Estimates for ideal, clean interfaces

ML-estimated r2SCAN+rVV10 predicts that monoclinic Ta₂O₅(100) deposited on ferroelectric orthorhombic HfO₂(110) has a work of separation of 2.01 J/m².
ML-estimated r2SCAN+rVV10 predicts that rhombohedral Sb(0001) deposited on hexagonal C(0001) has a work of separation of 0.25 J/m².